Machine-learning estimates, not calculations

HfZrO4 (space group Pc), 1NN complex of O at an interstitial site with Ga occupying one Zr site, an ordered alloy by surrogate HSE06 => binding energy (positive if they attract) (Ga_Zr(-1) + O_i(+2) → Ga_Zr–O_i(+1)) 1.12 eV
monoclinic HfO2, Te on the O site paired with a K interstitial by estimated HSE06 => binding energy (attraction positive) for Te_O(+2) + K_i(+1) → Te_O–K_i(+3) -0.05 eV